Compound	Functional	Remark	Result
a-B0.6Si0.4O1.7/Si stack	ML-r²SCAN with hybrid band edges, after melting in r²SCAN	this method failed a lab check	conduction-band offset ΔEc (B0.6Si0.4O1.7 relative to Si) 3.6 eV
a-Nb0.9Zr0.1O2.45/SiGe stack	ML-r²SCAN with hybrid band edges	a learned potential made the glass; this method failed a lab check	conduction-band offset ΔEc (Nb0.9Zr0.1O2.45 relative to SiGe) 0.5 eV
a-GeSiO4/GaAs stack	ML-r²SCAN with hybrid band edges	a learned potential made the glass; this method failed a lab check	conduction-band offset ΔEc (GeSiO4 relative to GaAs) 2.1 eV
amorphous Ta0.8Sc0.2O2.3 on monolayer WSe2	ML-r²SCAN with hybrid band edges	a learned potential made the glass; this method failed a lab check	conduction-band offset ΔEc (Ta0.8Sc0.2O2.3 relative to WSe2) 0.5 eV
a-Ba0.7Si0.3O0.95N0.24/4H-SiC stack	ML-r²SCAN with hybrid band edges	a learned potential made the glass; this method failed a lab check	conduction-band offset ΔEc (Ba0.7Si0.3O0.95N0.24 relative to 4H-SiC) 0.2 eV
a-Sc0.7La0.3O1.5/WSe2 monolayer stack	ML-r²SCAN with hybrid band edges	a learned potential made the glass; this method failed a lab check	conduction-band offset ΔEc (Sc0.7La0.3O1.5 relative to WSe2) 2.6 eV
a-Si0.7Al0.3O1.13N0.48/MoS2 monolayer stack	ML-r²SCAN with hybrid band edges	a learned potential made the glass; this method failed a lab check	conduction-band offset ΔEc (Si0.7Al0.3O1.13N0.48 relative to MoS2) 2.5 eV
a-Sc0.9Mg0.1O1.45/GaP stack	ML-r²SCAN with hybrid band edges	a learned potential made the glass; this method failed a lab check	conduction-band offset ΔEc (Sc0.9Mg0.1O1.45 relative to GaP) 1.4 eV